Within ML-r²SCAN, Cu4NiBi2S7 (P1, triclinic) (evaluated at temperature T = 300 K) is found to have a κ_L (isotopically pure) of 1.73 W/m·K. CdNi3O4 (P3m1) was studied in ML-r²SCAN, where its direction-averaged phonon thermal conductivity of the isotopically pure crystal at 300 K from the Boltzmann transport equation with r2SCAN equals 10.2 W/m·K. SrSc2Te4 (P2/m, monoclinic) was studied in ML-r²SCAN, where its direction-averaged phonon thermal conductivity of the isotopically pure crystal at 300 K from the Boltzmann transport equation with r2SCAN equals 3.18 W/m·K. NiTm2GeO6 (C2/c, monoclinic) (evaluated at temperature T = 300 K) was studied in ML-r2SCAN+U, where its κ_L (isotopically pure) equals 5.5 W/m·K. FeBH4N2O2 (R3m, rhombohedral) (evaluated at temperature T = 300 K) was studied in ML-r²SCAN, where its κ_L (isotopically pure) equals 12.0 W/m·K. Within ML-r2SCAN+rVV10, PbThI6 (P-31c, trigonal) (temperature: 300) is found to have a direction-averaged phonon thermal conductivity of the isotopically pure crystal at 300 K from the Boltzmann transport equation with r2SCAN of 0.34 W/m·K. Cs9AsTe3 (P2/m) was studied in ML-r²SCAN, where its direction-averaged phonon thermal conductivity of the isotopically pure crystal at 300 K from the Boltzmann transport equation with r2SCAN equals 0.311 W/m·K. Sc2(C2O4)(HPO4)2·2H2O (P-1, triclinic) (evaluated at temperature T = 300 K) was studied in ML-r2SCAN+U+rVV10, where its κ_L (isotopically pure) equals 2.54 W/m·K. Within ML-r2SCAN+rVV10, LuI3 (R-3, rhombohedral) (evaluated at temperature T = 300 K) is found to have a κ_L (isotopically pure) of 0.84 W/m·K. Within ML-r²SCAN, DyOH (R-3m, rhombohedral) (evaluated at temperature T = 300 K) is found to have a κ_L (isotopically pure) of 19.0 W/m·K. AlSi2Te2RuAu (Pnnm, orthorhombic) (evaluated at temperature T = 300 K) was studied in ML-r²SCAN, where its κ_L (isotopically pure) equals 4.1 W/m·K. RbTlCdTe3 (Cc) (temperature: 300) was studied in ML-r2SCAN+rVV10, where its direction-averaged phonon thermal conductivity of the isotopically pure crystal at 300 K from the Boltzmann transport equation with r2SCAN equals 0.313 W/m·K.